Estimates, from a fitted model

ML-estimated characteristic Debye temperature [K]:
Pr0.9016La0.0784Sb0.81Te1.21: 220
NbSrTi: 200
Ag3Hg2ICl6: 100
FeSe4Sc2: 260
SmAlPd: 230
ZrNbTaN3: 590
P6_3/mmc Cu0.29Pd0.29In0.12Sn0.3: 240
SrSiGe3: 300
Sc3Si3Pd2: 430
LuInNi4: 300
ordered Sn0.5Ge0.5Os: 240
SmSi2B4PRh9: 410
V0.68Ta0.32: 290
Er3Sb: 200
YCo2Ge: 380
TaNiF: 320